| compound | space group | method | energy of formation [eV per atom] |
|---|---|---|---|
| Ca9Sc4V3NiO20 | P1, no. 1 | ML-r2SCAN+U | -3.18 |
| Pb8Pd2Ag | Cm, no. 8 | ML-r2SCAN | -0.07 |
| Ca15HfSn16O48 | R3, no. 146 | ML-r2SCAN | -2.48 |
| Ho4Pd10Ba21 | C2/m, no. 12 | ML-r2SCAN | -0.40 |
| Sr3Ni4As4 | Immm, no. 71 | ML-r2SCAN | -0.77 |
| CoRu4Ir4 | I4/mmm, no. 139 | ML-r2SCAN | 0.04 |
| Ti3Tc4Sn16W | I4/mcm, no. 140 | ML-r2SCAN | -0.06 |
| LaRh2O5 | Pnma | ML-r2SCAN | -1.82 |
| NaBrCl6 | C2/m, no. 12 | ML-r2SCAN+rVV10 | -0.63 |
| SrHg2ZnSe4 | I-4, no. 82 | ML-r2SCAN+rVV10 | -0.78 |
| Rb2Y(C2H3O2Br3)2·4H2O | P21/c, no. 14 | ML-r2SCAN | -1.13 |
| Mn2PdO6 | P-31m | ML-r2SCAN+U | -1.32 |